Values estimated by a neural network (not first-principles results)

ML-r2SCAN+rVV10 run on K2VSbSe2S3 (Pm), (001) surface finished: E_surf = 0.21 J/m²